# Output of a DFT surrogate for known or invented materials (not calculations)

| Formula | Symmetry | Functional | Result |
|---|---|---|---|
| tetragonal Rh₂PdSb | P4/mmm, tetragonal | ML-DFT (r2SCAN) | plasma frequency 3.63 eV |
| orthorhombic EuY₂HfCu | Pnma, orthorhombic | ML-DFT (r2SCAN) | plasma frequency 1.69 eV |
| orthorhombic NdMo₂Fe₁₀ | Immm, orthorhombic | ML-DFT (r2SCAN) | plasma frequency 2.54 eV |
| Pd2AgGe4 | R-3m | ML-DFT (r2SCAN) | plasma frequency 6.04 eV |
| YCo2Cl2 | P21/m | ML-DFT (r2SCAN) | plasma frequency 1.44 eV |
| CaPd5C3 | P-3 | ML-DFT (r2SCAN) | plasma frequency 3.14 eV |
| Sn4Sb | R-3m | ML-DFT (r2SCAN) | plasma energy in r2SCAN 7.19 eV |
| rhombohedral La₃Pt₈Zr | R3m, rhombohedral | ML-DFT (r2SCAN) | plasma frequency 2.96 eV |
| orthorhombic Sr₂InC | Cmcm, orthorhombic | ML-r2SCAN+rVV10 | plasma frequency 2.95 eV |
| LaYb3SnAs2 | C2/m | ML-r2SCAN+rVV10 | plasma frequency 1.08 eV |
| tetragonal NbCoAu₆ | P4/mmm, tetragonal | ML-DFT (r2SCAN) | plasma frequency 3.55 eV |
| trigonal WFe₈Ga₃ | P3m1, trigonal | ML-DFT (r2SCAN) | plasma frequency 2.84 eV |
| RhIr5H7 | P63mc | ML-DFT (r2SCAN) | plasma frequency 5.28 eV |
| triclinic Sr₁₃P₂ | P1̄, triclinic | ML-DFT (r2SCAN) | plasma frequency 1.39 eV |
| tetragonal TmPd₁₅In₄ | P4/mmm, tetragonal | ML-DFT (r2SCAN) | plasma frequency 3.76 eV |
| tetragonal Y₂Ni₂Sb | P4/mbm, tetragonal | ML-DFT (r2SCAN) | plasma frequency 3.73 eV |